Formula  Method  Valence offset (film less substrate) [eV]
GaSe(0001) (P6_3/mmc)/cubic CdS(110), fit 2  ML-r2SCAN+rVV10 with HSE06 band edges  1.02
C2/c Ta2O5(100) on F-43m GaP(100)  ML-r2SCAN+rVV10 with HSE06 band edges  -3.52
orthorhombic SrV2O6(001)/rhombohedral Al2O3(11-23)  ML-r2SCAN+rVV10 with HSE06 band edges  -0.56
cubic NaCl(100)/trigonal SiO2(01-11)  ML-r2SCAN+rVV10 with HSE06 band edges  1.25
cubic BaO(100)/PbFCl-type BaHBr(001), fit 2  ML-r2SCAN+rVV10 with HSE06 band edges  2.45
tetragonal Sr2TiO4(001)/cubic antiperovskite Ca3PN(100)  ML-r2SCAN+rVV10 with HSE06 band edges  -3.14
P-3m1 SnSe2(0001) on Ibam SiS2(010)  ML-r2SCAN+rVV10 with HSE06 band edges  0.52
cubic CaS(100)/rhombohedral CuRhO2(10-14)  ML-r2SCAN+rVV10 with HSE06 band edges  -0.48